Compound & Symmetry & System & Functional & Remark & (+/0) charge transition level above the VBM [eV] \\
\hline
V$_{2}$Cu$_{7}$B$_{7}$Se$_{17}$ & Pmma & point defect Se$_{i}$ & ML-hybrid DFT (HSE06) & further charges may be stable & 0.2 \\